Formula	Space group	Theory	Reflectance in the transparent region below the gap
La7Mo9O24	Cc	ML-HSE	0.167
LiNbO2F2	P21/c	ML-r²SCAN	0.089
Mg2Mn3O8	P63mc	ML-r2SCAN+U and HSE06	0.148
stillwellite-type barium borophosphate	-	ML-r²SCAN	0.0619
CaBiO(BO3)	Ccc2	ML-r²SCAN	0.105
Na7Mg8CdOF23	Pm	ML-r²SCAN	0.0320
BeZn2As2	P-3m1	ML-r²SCAN	0.335
RbNaPbO3	P21/m	ML-HSE	0.090
Na6ZnSn2	C2/m	ML-HSE	0.334
ZnPtS2	Pnnm	ML-HSE	0.220
Ce(AsO4)S	Pnma	ML-HSE	0.090
Dy3Ag3As4	I-43d	ML-r²SCAN	0.379